Values estimated by a neural network for materials that may not exist:

1. monoclinic PoZnF6 (No. 11): ML-r2SCAN+U ΔHf -2.41 eV/atom
2. Na2CoF5 (C2/c): ML-r2SCAN+U ΔHf -2.63 eV/atom
3. hexagonal Ba3Mn2HfO9 (No. 194): ML-r2SCAN+U ΔHf -2.96 eV/atom
4. ScRuN2 (I-42d): ML-HSE06 hybrid DFT ΔHf -0.65 eV/atom
5. triclinic La3PaO7 (No. 1): ML-r2SCAN meta-GGA ΔHf -3.83 eV/atom
6. monoclinic CdSbSe2F (No. 12): ML-HSE06+D3 ΔHf -0.95 eV/atom
7. triclinic Cs8Sc6Si7Te26 (No. 1): ML-r2SCANh ΔHf -1.00 eV/atom
8. monoclinic SrPb2O2Cl2 (No. 12): ML-r2SCAN+rVV10 ΔHf -1.99 eV/atom
9. VPdNiRh (P3m1): ML-r2SCAN meta-GGA ΔHf -0.23 eV/atom
10. PtOsAu4 (P-1): ML-r2SCAN meta-GGA ΔHf 0.15 eV/atom
11. orthorhombic Ca4MnFeI12 (No. 55): ML-r2SCAN+U+rVV10 ΔHf -1.42 eV/atom
12. trigonal Bi14SnTcP8Se12 (No. 156): ML-r2SCAN meta-GGA ΔHf -0.22 eV/atom
13. BaTi5S10 (P-1): ML-r2SCAN meta-GGA ΔHf -1.74 eV/atom
14. Ag3Mn3NpS8 (Cmmm): ML-r2SCAN meta-GGA ΔHf -0.84 eV/atom
15. orthorhombic Al12ZnAg2Os2 (No. 44): ML-r2SCAN meta-GGA ΔHf -0.22 eV/atom
16. Ba3Sr2Sb4 (C2/m): ML-r2SCAN+rVV10 ΔHf -1.24 eV/atom
17. monoclinic Rb2Mg3SnAs4 (No. 8): ML-r2SCAN+rVV10 ΔHf -0.68 eV/atom
18. triclinic MgAuCd2 (No. 2): ML-r2SCAN meta-GGA ΔHf -0.26 eV/atom
19. tetragonal Ta2Zn3NiRh6 (No. 119): ML-r2SCAN meta-GGA ΔHf -0.54 eV/atom
20. rhombohedral La3HfFe8 (No. 160): ML-r2SCAN meta-GGA ΔHf 0.13 eV/atom
21. monoclinic GdYGaTi3N3 (No. 12): ML-r2SCAN meta-GGA ΔHf -1.46 eV/atom
22. K5Fe8Te10 (P-1): ML-r2SCAN meta-GGA ΔHf -0.53 eV/atom
23. rhombohedral Pa6Al2Te3P2Se6O14 (No. 166): ML-r2SCAN+rVV10 ΔHf -2.59 eV/atom
24. orthorhombic La14TaTi8Mn7 (No. 62): ML-r2SCAN meta-GGA ΔHf 0.09 eV/atom